formula & space group & system & method & remark & result \\
\hline
orthorhombic GaLaTeO$_6$ & Pna2$_1$ & T = 300 K & ML-r²SCAN & - & isotopically pure lattice thermal conductivity 5.7 W/(m K) \\
Zn3Ag3Sn3Te12Pd2Pt & P-1 & (01-1) surface & an ML model of the study of adsorption in HSE06 (starting from r2SCAN's structures) & - & adsorption energy of S by HSE06 0.09 eV \\
In4Ni6Cu23 & C2/m & (010) surface & ML-r²SCAN & - & work function 4.51 eV \\
(0 0 1)-oriented monoclinic TiLa$_2$SbO$_3$N$_3$ surface & P2$_1$ & - & ML-r²SCAN & - & surface energy 1.30 J/m² \\
orthorhombic ordered Al$_{0.6}$Ga$_{0.4}$As & Ibam & - & ML-r²SCAN & - & mean linear thermal expansion at 300 K 6.2 ppm/K \\
crystalline MoAlN$_2$/ZrO$_2$ interface & - & - & ML-r²SCAN & a learned potential made the glass; this method failed a lab check & effective work function 3.65 eV \\
cubic AlCuIrNb & F-43m & temperature: 300 & ML-r²SCAN & - & mean lattice thermal conductivity with one isotope of each element at 300 K by the Boltzmann equation in r2SCAN 5.0 W/(m K) \\
Pd(001)/CaO(001) (rock salt structure) & - & - & ML-r2SCAN+rVV10 & this method failed a lab check & work of separation 1.18 J/m² \\
Sn(101)/BiOBr monolayer contact & - & - & ML-r2SCAN+rVV10 & - & unrelaxed work of separation 0.26 J/m² \\
monoclinic Zn$_3$KO$_4$ & C2/m & - & ML-HSE06 & - & estimated band gap 1.81 eV \\
amorphous P2O5/Al2O3-doped SiO2 (11.7 mol% P2O5 and 11 mol% Al2O3) & - & - & ML-r2SCAN+rVV10 & a learned potential made the glass & Young's modulus 66 GPa \\
In0.8125Ga0.1875As/In0.875Al0.125As0.1875P0.8125 on InAs0.6875P0.3125(001) & - & - & ML-HSE06 + SOC & this method failed a lab check & electron barrier from the first layer into the second 0.51 eV \\
cubic Hf$_2$Sc$_2$O$_7$ & Fd-3m & oxygen-site vacancy, in the growth limit that most favours this defect & ML-r2SCAN with HSE06 band edges & further charges may be stable & formation energy with Fermi level in mid gap -1.59 eV \\
La3Mg3Sn4Ge4Ir12 & Pm & - & ML-r²SCAN & - & shear modulus 67 GPa \\
orthorhombic TiLa$_3$O$_6$ & Cmc2$_1$ & - & ML-r²SCAN & - & mean lattice thermal conductivity with one isotope of each element at 300 K by the Boltzmann equation in r2SCAN 2.82 W/(m K) \\
PbZr0.25Ti0.75O3/NaTaO3 on GdScO3(001) & - & - & an ML model of a dielectric-dependent hybrid + SOC & this method failed a lab check & hole barrier from the first layer into the second 1.15 eV \\
SiGe(110) (F-43m) deposited on HfO$_2$(210) (Pca2$_1$) & - & - & ML-r2SCAN+rVV10 with HSE06 band edges & - & valence offset (film less substrate) 4.22 eV \\
hexagonal S$_2$GaC & P6$_3$/mmc & - & ML-r2SCAN, quasi-harmonic to first order & - & mean linear thermal expansion at 300 K by r2SCAN 15.4 10⁻⁶/K \\
InGaP (In content 43.75%)/AlGaAs (Al content 25%) heterostructure, coherently strained to (001)-oriented GaAs$_{0.875}$P$_{0.125}$ & - & - & ML-HSE06 + SOC & this method failed a lab check & electron barrier from the first layer into the second 0.00 eV \\
Hf7TiO16 & P1 & Nb on Hf's site & ML-HSE06 & further charges may be stable & transition level above valence band (+1/0) 3.74 eV \\
In$_2$AsP(110)–YH$_2$ interface & - & - & ML-r²SCAN & - & interface energy -0.38 J/m² \\
tetragonal Ga$_4$GeBi$_2$S & I-42m & - & ML-HSE06 & - & estimated band gap 0.00 eV \\
HfZnAsN & P4/nmm & - & ML-TASK & - & estimated band gap 1.02 eV \\
crystalline Ir$_3$Sc/HfO$_2$ interface & - & - & ML-r²SCAN & a learned potential made the glass & unrelaxed work of separation 3.55 J/m² \\